These calculated values have been blurred a little, so none is exact

approximate r2SCAN run on SiC (F-43m), Ta migration by the interstitial mechanism, 3C, charge +1 (remark: r2SCAN's barrier changed by -0.30 eV from the smaller supercell to the larger, so it may not be converged in the cell's size; In r2SCAN, at the lowest form, the triplet lies only +0.33 eV from the closed shell before it relaxes, and it has a path only in the smaller cell) finished: migration barrier for 3D percolation = 0.88 eV
approximate HSE06 run on C (Fd-3m), Ge migration by the interstitial mechanism, diamond-cubic, charge +2 finished: migration barrier for 3D percolation = 5.53 eV
approximate r2SCAN run on Ag, Cu–vacancy pair moving on the Ag sublattice finished: migration barrier for 3D percolation = 0.16 eV